Estimated by a model fitted to DFT

According to ML-estimated r2SCAN+rVV10, Sr<sub>2</sub>Nb<sub>5</sub>O<sub>9</sub>(001)/Ba<sub>2</sub>NF(10-14) (remark: this method failed a lab check: work of separation) has a work of separation of 2.35 J/m².
At the ML-estimated r2SCAN+rVV10 level, CoSi(111)/Cd(10-10) shows a work of separation of 2.4 J/m².
At the ML-estimated r2SCAN+rVV10 level, fcc Co(111)/cubic GaN(111)A (remark: this method failed a lab check: work of separation) shows a work of separation of 3.83 J/m².
According to ML-estimated r2SCAN+rVV10, GdAlO<sub>3</sub>(110)/MgBe<sub>2</sub>N<sub>2</sub>(0001) has a work of separation of 1.28 J/m².
According to ML-estimated r2SCAN+rVV10, VB(111) with a Pb(111) overlayer (remark: this method has passed no lab check, and failed one on pairs that react) has a work of separation of 1.72 J/m².
According to ML-estimated r2SCAN+rVV10, Os(10-11)/Sr<sub>2</sub>Si(001) (remark: this method failed a lab check: work of separation) has a work of separation of 2.98 J/m².
According to ML-estimated r2SCAN+rVV10, YB<sub>4</sub>(110)/Pt<sub>2</sub>Si<sub>3</sub>(0001) has a work of separation of 3.3 J/m².
According to ML-estimated r2SCAN+rVV10, V<sub>3</sub>B<sub>4</sub>(001)/TaAs(103) has a work of separation of 3.54 J/m².